Within ML-r2SCAN+rVV10, Ca₃LaNi₂ intermetallic (C2/m, no. 12) is found to have an energy of formation of -0.1 eV/atom.